Predictions of a model fitted to DFT for real and hypothetical materials

Q: What does ML-DFT (r2SCAN) give for In3Pd4Au in #47?
A: The CIELAB lightness L* is 77.8.

Q: What does ML-DFT (r2SCAN) give for BaYO(BO3) in P-6m2?
A: The basal-plane hole effective mass is 2.26 m₀.

Q: What does ML-r2SCAN+rVV10 shifted to the HSE06 gap give for KRb2Na5H8 in #100?
A: The lowest photon energy with direct absorption coefficient α_dir ≥ 1 μm⁻¹ is 4.57 eV.

Q: What does ML-DFT (r2SCAN) give for SrMn2As2 in #147?
A: The vibrational free energy at 200 K is 2.0 meV per atom.

Task: estimate the ML-r2SCAN+U+rVV10 result for Na3Mn2F8 in #12.
Answer: highest magnetic moment on any atom 4.0 μ_B

Q: What does ML-DFT (r2SCAN) give for ZrTiCu in P4/mmm?
A: The λ × ρ_0 is 19.1 ×10⁻¹⁶ Ω m².

Task: estimate the ML-DFT (r2SCAN) result for Ba3Al2ZnSi6Ni3 in #160.
Answer: reflectivity for light of wavelength 450 nm 45.2 %

Task: estimate the ML-r2SCAN+rVV10 shifted to the HSE06 gap result for TlBTe2 in #140.
Answer: refractive index along the c axis at 589 nm 4.38